Surrogate-model predictions

orthorhombic Ag3PS4(010) with a tetragonal RbN3(100) overlayer by surrogate r²SCAN+rVV10 -> work of separation (WoS) 0.4 J m-2